formula & space group & functional & electrical resistivity at 300 K [micro-ohm cm] \\
\hline
YB₄ & P3m1, No. 156 & ML-r2SCAN meta-GGA & 21 \\